Machine-learning estimates, not calculations

With ML-estimated HSE06, we obtain for Si on Hf's site next to interstitial Co in monoclinic HfO2 an energy lowering upon pairing, Si_Hf(-2) + Co_i(-1) → Si_Hf–Co_i(-3) of 0.85 eV.